Y3Cu3O8 (space group P21) by ML-r2SCAN+U => bulk modulus 137 GPa
Sr3CdO4 (space group P-3) by ML-DFT-r2SCAN => bulk modulus 93 GPa
BaPd2Mn5 (space group Immm) by ML-DFT-r2SCAN => bulk modulus 60 GPa
Ba3ScAs3Pd2 (space group I41md) by ML-DFT-r2SCAN => bulk modulus 55 GPa